Machine-learning estimates, not calculations

ML-DFT (r2SCAN) gives Ge migration by the vacancy mechanism in ZrO2 in P42/nmc (tetragonal, on Zr's site, paired with a vacancy of Zr, charge -4) a migration barrier of 2.67 eV.
ML-hybrid DFT (HSE06) predicts that Mn migration by the interstitial mechanism in CdTe in F-43m (zinc-blende, charge 0) has a migration barrier of 0.47 eV.
ML-predicted DFT (r2SCAN) predicts that diffusion of gallium-site iron via gallium vacancies in zinc-blende gallium(III) arsenide (5- charge state) has a migration barrier of 1.9 eV.
surrogate DFT (r2SCAN) gives manganese hopping between interstitial positions in wurtzite aluminum nitride (3+ charge state) a migration barrier of 2.19 eV.